Wherever a method is named below, the value is a machine-learned estimate of what it would give, not a calculation or measurement. Some random noise has been added.

Evaluating the segregation energy (energy change on moving the dopant from inside the semiconductor to its most stable interface site) for the niobium interstitial at the Re/Si (111) interface (remark: an idealized interface) with ML-predicted r²SCAN gives -1.0 eV.
ML-predicted r²SCAN segregation energy (minimum dopant energy over interface sites minus its energy within the semiconductor) for an interface between a-HfO2 and Si3Ge (001) containing a single hydrogen interstitial (remark: an idealized interface; a learned potential made the glass): -1.28 eV.
The ML-predicted r²SCAN solute segregation energy (energy with the dopant at its preferred interface site less that with it in the semiconductor) for tungsten at an interstitial site at the buried interface of NiAs2-covered Ge (100) (remark: an idealized interface) is -3.07 eV.
For the Y3Si5 (AlB2 type with ordered vacancies)/SiGe (110) interface with a substitutional magnesium atom (remark: an idealized interface), the minimum segregation energy (interface minus semiconductor interior, at the most favourable site) expected from ML-predicted r²SCAN is -1.7 eV.
ML-predicted r²SCAN dopant segregation energy (positive if the dopant prefers the semiconductor interior to every interface site) for beryllium on a host lattice site at the Ta2Si/Si (100) interface (remark: an idealized interface): about -2.3 eV.
The segregation energy (final minus initial energy as the dopant leaves the semiconductor interior for the best interface site) that ML-predicted r²SCAN assigns to a substitutional gallium atom located at the Ge (100)/FeGe boundary (remark: an idealized interface) is about -0.28 eV.
Note on substitutional carbon at the interface of TiGa3 on Si (100) (remark: an idealized interface): segregation energy (best interface site versus semiconductor bulk, negative values favour pile-up) with ML-predicted r²SCAN is -0.2 eV.
The ML-predicted r²SCAN number for the energy of segregation (dopant at the optimal interface site minus dopant in the semiconductor) of a substitutional sulfur atom at the boundary between Ge (111) and a film of Ru (hcp) (remark: an idealized interface) is about -3.0 eV.
Density functional theory with ML-predicted r²SCAN puts the best-site segregation energy (interface minus semiconductor interior) for LaGe on Si (111) with the Sn_Si substitutional defect at the interface (remark: an idealized interface) at -0.8 eV.
At the ML-predicted r²SCAN level, the segregation energy (energy change on moving the dopant from inside the semiconductor to its most stable interface site) for the a-CaO/Si (100) heterointerface hosting a single boron interstitial (remark: an idealized interface; a learned potential made the glass) is -2.1 eV.
Evaluating the bulk-to-interface segregation energy for the nitrogen-on-Ge substitution in the interfacial region of a-La2O3/Ge (100) (remark: an idealized interface; a learned potential made the glass) with ML-predicted r²SCAN gives -1.6 eV.
Question: For the Mo2C/Si (110) heterointerface hosting substitutional boron (remark: an idealized interface), what is the segregation energy (minimum dopant energy over interface sites minus its energy within the semiconductor) in ML-predicted r²SCAN? Answer: about -0.6 eV.
